Estimates for ideal, clean interfaces

orthorhombic OsP₂ (101) on top of cubic CdSe (100) | ML-predicted r²SCAN+rVV10 | work per unit area to separate the interface into two free surfaces 1.4 J/m²
hexagonal GaS (0001) on top of SiC (111)B [F4̄3m] | ML-predicted r²SCAN+rVV10 | work per unit area to separate the interface into two free surfaces 0.57 J/m²